Estimates from a network trained on simulations for real and hypothetical materials

Within an ML model of a dielectric-dependent hybrid+SOC, a NaTaO₃/AgTaₓNb₁₋ₓO₃ (x = 0.5) heterostructure grown on BiAlO₃(001) (remark: this method failed a lab check) is found to have a hole barrier from the first layer into the second of -1.3 eV.

a BaTiO₃/Sr₀.₅Pb₀.₅Sn₀.₇₅Ti₀.₂₅O₃ heterostructure grown on SrSnO₃(001) was studied in an ML model of a dielectric-dependent hybrid+SOC (remark: this method failed a lab check), where its hole barrier from the first layer into the second equals -0.4 eV.

a β-Al₀.₂₅In₀.₂₅Ga₁.₅O₃/β-(AlₓGa₁₋ₓ)₂O₃ (x = 0.75) heterostructure grown on β-Al₀.₅In₀.₂₅Ga₁.₂₅O₃(001) was studied in an ML model of a dielectric-dependent hybrid+SOC (remark: this method failed a lab check), where its hole barrier from the first layer into the second equals 0.3 eV.

a SrSnO₃/PbHfO₃ heterostructure grown on SrTiO₃(001) was studied in an ML model of a dielectric-dependent hybrid+SOC (remark: this method failed a lab check), where its hole barrier from the first layer into the second equals -1.5 eV.

a KTaO₃/LaGaₓIn₁₋ₓO₃ (x = 0.75) heterostructure grown on KTa₀.₇₅Sb₀.₂₅O₃(001) was studied in an ML model of a dielectric-dependent hybrid+SOC (remark: this method failed a lab check), where its hole barrier from the first layer into the second equals -0.1 eV.

a SrSnₓGe₁₋ₓO₃ (x = 0.75)/BaZrₓHf₁₋ₓO₃ (x = 0.75) heterostructure grown on LaGa₀.₇₅Sc₀.₂₅O₃(001) was studied in an ML model of a dielectric-dependent hybrid+SOC (remark: this method failed a lab check), where its hole barrier from the first layer into the second equals -0.2 eV.

Within an ML model of a dielectric-dependent hybrid+SOC, a β-(AlₓGa₁₋ₓ)₂O₃ (x = 0.625)/β-Al₁.₂₅In₀.₂₅Ga₀.₅O₃ heterostructure grown on β-Al₀.₅In₀.₂₅Ga₁.₂₅O₃(−201) (remark: this method failed a lab check) is found to have a hole barrier from the first layer into the second of -0.1 eV.

Within an ML model of a dielectric-dependent hybrid+SOC, an AgNbO₃/KNbO₃ heterostructure grown on KTaO₃(001) (remark: this method failed a lab check) is found to have a hole barrier from the first layer into the second of 0.7 eV.

a β-AlₓIn₁₋ₓGaO₃ (x = 0.75)/β-Al₁.₂₅In₀.₂₅Ga₀.₅O₃ heterostructure grown on β-AlIn₀.₂₅Ga₀.₇₅O₃(−201) was studied in an ML model of a dielectric-dependent hybrid+SOC (remark: this method failed a lab check), where its hole barrier from the first layer into the second equals 0.2 eV.

a SrSnₓTi₁₋ₓO₃ (x = 0.5)/YGaₓIn₁₋ₓO₃ (x = 0.5) heterostructure grown on KTaO₃(001) was studied in an ML model of a dielectric-dependent hybrid+SOC (remark: this method failed a lab check), where its hole barrier from the first layer into the second equals -0.2 eV.

a BaₓPb₁₋ₓHfO₃ (x = 0.5)/BaZrO₃ heterostructure grown on PbHfO₃(001) was studied in an ML model of a dielectric-dependent hybrid+SOC (remark: this method failed a lab check), where its hole barrier from the first layer into the second equals 0.8 eV.

Within an ML model of a dielectric-dependent hybrid+SOC, a β-Ga₂O₃/β-AlInₓGa₁₋ₓO₃ (x = 0.25) heterostructure grown on β-Al₀.₂₅Ga₁.₇₅O₃(001) (remark: this method failed a lab check) is found to have a hole barrier from the first layer into the second of 0.1 eV.

Within an ML model of a dielectric-dependent hybrid+SOC, a LaGaO₃/LaScO₃ heterostructure grown on SrSn₀.₂₅Ti₀.₇₅O₃(001) (remark: this method failed a lab check) is found to have a hole barrier from the first layer into the second of -0.1 eV.

a LaLuO₃/BaₓSr₁₋ₓZrO₃ (x = 0.5) heterostructure grown on AgNbO₃(001) was studied in an ML model of a dielectric-dependent hybrid+SOC (remark: this method failed a lab check), where its hole barrier from the first layer into the second equals 0.9 eV.

Within an ML model of a dielectric-dependent hybrid+SOC, a CaHfO₃/Ba₀.₅Sr₀.₅Sn₀.₅Ti₀.₅O₃ heterostructure grown on KNb₀.₅Sb₀.₅O₃(001) (remark: this method failed a lab check) is found to have a hole barrier from the first layer into the second of 0.0 eV.

Within an ML model of a dielectric-dependent hybrid+SOC, a SrₓCa₁₋ₓSnO₃ (x = 0.5)/KNbₓSb₁₋ₓO₃ (x = 0.75) heterostructure grown on La₀.₅Bi₀.₅Al₀.₅Sc₀.₅O₃(001) (remark: this method failed a lab check) is found to have a hole barrier from the first layer into the second of -0.4 eV.

La0.5Bi0.5Al0.25Sc0.75O3/Sr0.5Pb0.5TiO3 on AgTa0.75Nb0.25O3(001) was studied in an ML model of a dielectric-dependent hybrid+SOC (remark: this method failed a lab check), where its hole barrier from the first layer into the second equals -0.2 eV.

Within an ML model of a dielectric-dependent hybrid+SOC, a β-Sc₂O₃/β-Al₁.₂₅In₀.₂₅Ga₀.₅O₃ heterostructure grown on β-Ga₂O₃(001) (remark: this method failed a lab check) is found to have a hole barrier from the first layer into the second of 0.2 eV.

a KₓAg₁₋ₓSbO₃ (x = 0.5)/NaSbO₃ heterostructure grown on NaTa₀.₂₅Nb₀.₇₅O₃(001) was studied in an ML model of a dielectric-dependent hybrid+SOC (remark: this method failed a lab check), where its hole barrier from the first layer into the second equals 1.4 eV.

Within an ML model of a dielectric-dependent hybrid+SOC, a LaScₓLu₁₋ₓO₃ (x = 0.5)/LaAlₓSc₁₋ₓO₃ (x = 0.25) heterostructure grown on PbTiO₃(001) (remark: this method failed a lab check) is found to have a hole barrier from the first layer into the second of 0.3 eV.

a LaLuO₃/KNbO₃ heterostructure grown on PbZrO₃(001) was studied in an ML model of a dielectric-dependent hybrid+SOC (remark: this method failed a lab check), where its hole barrier from the first layer into the second equals 0.0 eV.

β-Al0.75Ga1.25O3/β-In0.5Ga1.5O3 on β-AlGaO3(−201) was studied in an ML model of a dielectric-dependent hybrid+SOC (remark: this method failed a lab check), where its hole barrier from the first layer into the second equals -0.5 eV.

Within an ML model of a dielectric-dependent hybrid+SOC, a β-AlₓIn₁₋ₓGaO₃ (x = 0.75)/β-Al₀.₅In₀.₂₅Ga₁.₂₅O₃ heterostructure grown on β-Al₀.₇₅Ga₁.₂₅O₃(001) (remark: this method failed a lab check) is found to have a hole barrier from the first layer into the second of -0.1 eV.

Within an ML model of a dielectric-dependent hybrid+SOC, a β-(AlₓGa₁₋ₓ)₂O₃ (x = 0.625)/β-Al₁.₅In₀.₂₅Ga₀.₂₅O₃ heterostructure grown on β-Al₀.₇₅In₀.₅Ga₀.₇₅O₃(001) (remark: this method failed a lab check) is found to have a hole barrier from the first layer into the second of 0.1 eV.

a LaAlₓLu₁₋ₓO₃ (x = 0.5)/BaₓCa₁₋ₓSnO₃ (x = 0.5) heterostructure grown on LaInO₃(001) was studied in an ML model of a dielectric-dependent hybrid+SOC (remark: this method failed a lab check), where its hole barrier from the first layer into the second equals 0.9 eV.

Within an ML model of a dielectric-dependent hybrid+SOC, a BaZrₓTi₁₋ₓO₃ (x = 0.75)/PbZrₓSn₁₋ₓO₃ (x = 0.25) heterostructure grown on SrTiO₃(001) (remark: this method failed a lab check) is found to have a hole barrier from the first layer into the second of -0.8 eV.

Within an ML model of a dielectric-dependent hybrid+SOC, a β-AlGaO₃/β-(AlₓGa₁₋ₓ)₂O₃ (x = 0.75) heterostructure grown on β-Al₀.₂₅In₀.₂₅Ga₁.₅O₃(010) (remark: this method failed a lab check) is found to have a hole barrier from the first layer into the second of 0.1 eV.

Within an ML model of a dielectric-dependent hybrid+SOC, CaSnO3/CaTiO3 on GdScO3(001) (remark: this method failed a lab check) is found to have a hole barrier from the first layer into the second of -0.9 eV.

PbHfO3/LaGaO3 on Y0.5Bi0.5Sc0.25Lu0.75O3(001) was studied in an ML model of a dielectric-dependent hybrid+SOC (remark: this method failed a lab check), where its hole barrier from the first layer into the second equals 0.7 eV.

Within an ML model of a dielectric-dependent hybrid+SOC, a KTaₓSb₁₋ₓO₃ (x = 0.25)/SrSnO₃ heterostructure grown on PbSnO₃(001) (remark: this method failed a lab check) is found to have a hole barrier from the first layer into the second of 0.3 eV.

Within an ML model of a dielectric-dependent hybrid+SOC, a SrGeO₃/NaTaO₃ heterostructure grown on KTaO₃(001) (remark: this method failed a lab check) is found to have a hole barrier from the first layer into the second of 0.4 eV.

Within an ML model of a dielectric-dependent hybrid+SOC, Ba0.5Pb0.5SnO3/Y0.5Bi0.5ScO3 on YScO3(001) (remark: this method failed a lab check) is found to have a hole barrier from the first layer into the second of -0.9 eV.